Estimated by a model fitted to DFT

## α-Al2O3, interstitial O atom as a nearest neighbour of a single Ba atom replacing Al
ML-HSE06 results
remark: shallow levels aren't counted
ε(+1/0) referenced to the valence band edge: 1.27 eV

## hexagonal La2O3, Sc at a La site beside Re on the La site
ML-estimated HSE06 results
complex binding energy for total charge -3: 0.23 eV

## YOF (space group R-3m), S migration by the interstitial mechanism, rhombohedral, charge -2
ML-r2SCAN results
kinetic barrier to long-range diffusion: 1.7 eV

## GaN, interstitial Nb atom in charge state +5, wurtzite
ML-predicted r2SCAN results
rate-limiting migration barrier: 1.93 eV

## Hf0.5Zr0.5O2 in hafnia's polar orthorhombic form, with Hf and Zr in alternate (001) planes, O interstitial beside Sr at a Hf site
ML-estimated HSE06 results
binding energy (positive if they attract) (Sr_Hf(0) + O_i(+2) → Sr_Hf–O_i(+2)): 1.31 eV

## rutile (TiO2), complex of Sn occupying one Ti site and the Sn-on-Ti substitution at nearest-neighbour separation
estimated HSE06 results
binding energy (positive if they attract) (Sn_Ti(0) + Sn_Ti(0) → Sn_Ti–Sn_Ti(0)): -0.14 eV

## zinc-blende AlAs, Al vacancy and an empty Al lattice site side by side
ML-predicted HSE06 results
remark: shallow levels aren't counted
location of ε(-1/-2) above the valence band edge: 1.05 eV

## In2O3 (space group Ia-3), Re on interstitial sites in the +2 charge state, bixbyite
ML-predicted HSE06 results
migration enthalpy: 1.94 eV

## tetragonal SrTiO3, indium at a titanium site next to a manganese interstitial
surrogate HSE06 results
association energy for In_Ti(-1) + Mn_i(+3) → In_Ti–Mn_i(+2): 0.21 eV

## β-Si3N4, La_Si-Ti_Si complex
ML-predicted HSE06 results
remark: shallow levels aren't counted
thermodynamic -2/-3 level above the valence band: 5.72 eV

## α-quartz SiO2, complex of a Sn atom occupying a Si site and a vacant Si site
ML-estimated HSE06 results
remark: shallow levels aren't counted
energy of the +1/0 transition above the valence band top: 1.02 eV

## Si, Re(i) [0], diamond-cubic
ML-predicted r2SCAN results
energy barrier for diffusion (excluding formation): 1.41 eV

## diamond, Si_int with charge +4
ML-predicted r2SCAN results
diffusion barrier: 2.83 eV

## 4H-SiC (space group P63mc), Mg_Si-Sb_Si complex
ML-predicted HSE06 results
charge-neutral pair binding energy: 2.93 eV

## h-BN, Nb_B-K_i complex
surrogate HSE06 results
remark: shallow levels aren't counted
thermodynamic charge transition level (0/-1) from the valence band: 4.1 eV

## GeO2 (space group P42/mnm), migration of interstitial Mn, rutile, charge +2
surrogate r2SCAN results
rate-limiting migration barrier: 0.44 eV